K3BiO [Pm-3m] by ML-r²SCAN+rVV10 shifted to the HSE06 gap => estimated absorption onset relative to the band gap 0.08 eV